Learned estimates of DFT results for possibly hypothetical materials:

crystal  theory  remark  Young's modulus of elasticity [GPa]
amorphous Ta71Zr21N8  ML-r²SCAN  a learned potential made the glass; the modulus is about 15% above a fully relaxed glass's  129
amorphous Y93Nb7 oxide  ML-r2SCAN+rVV10  a learned potential made the glass  113
amorphous tantalum yttrium zirconium oxide (Ta0.38Y0.37Zr0.25O2.005)  ML-r2SCAN+rVV10  a learned potential made the glass  115
a-Se-Te-Ge (28 at.% Te and 26 at.% Ge, balance Se)  ML-r2SCAN+rVV10  a learned potential made the glass  16.5
amorphous Si76Al24 oxynitride with 49% N  ML-r2SCAN+rVV10  a learned potential made the glass  170
amorphous silicon boron magnesium oxide (Si0.66B0.2Mg0.14O1.76)  ML-r2SCAN+rVV10  a learned potential made the glass  60
amorphous Ge28S66Te6  ML-r2SCAN+rVV10  a learned potential made the glass  13.6
a-Al-Na-O (cation ratio Al:Na = 82:18)  ML-r2SCAN+rVV10  a learned potential made the glass  122
Co-Hf-Nb-Si metallic glass (21 at.% Hf, 17 at.% Nb and 8 at.% Si, balance Co)  ML-r²SCAN  a learned potential made the glass; the modulus is about 15% above a fully relaxed glass's  141
amorphous Ga29In25Zn23As23 oxide  ML-r2SCAN+rVV10  a learned potential made the glass  92
amorphous As22Sb26Se52  ML-r2SCAN+rVV10  a learned potential made the glass  18.4
a-(Al0.67Y0.33)2O3  ML-r2SCAN+rVV10  a learned potential made the glass  129
amorphous C72H28 at 2.230 g/cm³  ML-r2SCAN+rVV10  a learned potential made the glass  259
amorphous Fe60Al15Nb14Ti11 oxide  ML-r2SCAN+rVV10  a learned potential made the glass  106
a-Hf28.2Al7.1O60.2N4.5  ML-r2SCAN+rVV10  a learned potential made the glass  157
a-Zr-Ta-O (cation ratio Zr:Ta = 80:20)  ML-r2SCAN+rVV10  a learned potential made the glass  131